Estimated by a model fitted to DFT

AlB2 (10-12)/Zn2SnO4 (001) [spinel (100)] interface by estimated r²SCAN+rVV10 (remark: this method failed a lab check: work of separation) -> work of separation 2.24 J/m²
Ta3AlC2 (0001)/PbF2 (111) interface by estimated r²SCAN+rVV10 (remark: this method failed a lab check: work of separation) -> work of separation 1.63 J/m²
V-terminated V3Si (001) (A15 type)–Be (0001) interface by estimated r²SCAN+rVV10 (remark: this method has passed no lab check, and failed one on pairs that react) -> work of separation 3.16 J/m²
IrO2 (101) (rutile type)–Zr (0001) interface by estimated r²SCAN+rVV10 (remark: this method has passed no lab check, and failed one on pairs that react) -> work of separation 6.42 J/m²
Ag(111) on Al2SiO5(101) (andalusite structure) by estimated r²SCAN+rVV10 (remark: this method failed a lab check: a work of adhesion's change between two substrates) -> work of separation 0.55 J/m²
Sn (110)/PtCoO2 (0001) interface by estimated r²SCAN+rVV10 -> work of separation 4.13 J/m²
Ia-3 Pr2O3(110) on F-43m ZnS(110) by estimated r²SCAN+rVV10 -> work of separation 1.36 J/m²
SrVO3 (110) (cubic perovskite type)–Ba (110) interface by estimated r²SCAN+rVV10 (remark: this method has passed no lab check, and failed one on pairs that react) -> work of separation 1.47 J/m²
YPt3 (100)/Ag2SiS3 (001) interface by estimated r²SCAN+rVV10 (remark: this method failed a lab check: work of separation) -> work of separation 1.61 J/m²
hexagonal NbN (10-11)/ScPd3 (110) interface by estimated r²SCAN+rVV10 -> work of separation 3.76 J/m²
P2/c ZnWO4(110) on P63/mmc Mg3BN3(10-12) by estimated r²SCAN+rVV10 -> work of separation 1.77 J/m²
MgPd (110)/NiSi (001) interface by estimated r²SCAN+rVV10 -> work of separation 2.73 J/m²
PdSb2 (100)/V3B2 (100) interface by estimated r²SCAN+rVV10 -> work of separation 3.01 J/m²
LuRh2 (110)/Si2N2O (110) interface by estimated r²SCAN+rVV10 (remark: this method failed a lab check: work of separation) -> work of separation 2.5 J/m²
BaH2 (100)/InAs (111)A interface by estimated r²SCAN+rVV10 -> work of separation 1.05 J/m²
MgAl2O4 (110)/RbDyO2 (10-11) interface by estimated r²SCAN+rVV10 -> work of separation 1.41 J/m²
BaMoO3 (110)/RbErS2 (10-14) interface by estimated r²SCAN+rVV10 (remark: this method failed a lab check: work of separation) -> work of separation 0.89 J/m²
LaOBr (001) (matlockite type)–Cu3Au (111) interface by estimated r²SCAN+rVV10 (remark: this method failed a lab check: a work of adhesion's change between two substrates) -> work of separation 0.42 J/m²
α-W (110)/hexagonal La (0001) interface by estimated r²SCAN+rVV10 -> work of separation 3.19 J/m²
NdGaO3 (110)/AlN (11-20) interface by estimated r²SCAN+rVV10 -> work of separation 2.48 J/m²
TmTl (100)/ScSe (100) interface by estimated r²SCAN+rVV10 -> work of separation 1.76 J/m²
Cmcm YSi(111) on C2/m Nb2Se(001) by estimated r²SCAN+rVV10 -> work of separation 1.38 J/m²
YP (100)/Mo2GaC (0001) interface by estimated r²SCAN+rVV10 -> work of separation 2.99 J/m²
Cu (100)/cubic BN (100) interface by estimated r²SCAN+rVV10 (remark: this method failed a lab check: work of separation) -> work of separation 2.39 J/m²